Machine-learning estimates, not calculations

| formula | functional | remark | work of separation [J/m²] |
|---|---|---|---|
| YSi(010) [Cmcm]/CaAg(010) [Cmcm] stack | ML-estimated r²SCAN+rVV10 | - | 1.1 |
| P63/mmc Zr(10-10) on I41/amd Sn(110) | ML-estimated r²SCAN+rVV10 | - | 3.1 |
| SrBi2O4(100) [C2/m]/ZnCr2O4(110) [Fd-3m] stack | ML-estimated r²SCAN+rVV10 | - | 1 |
| V2C(110) [Pbcn]/BeS(100) [F-43m] stack | ML-estimated r²SCAN+rVV10 | this method failed a lab check: work of separation | 2.7 |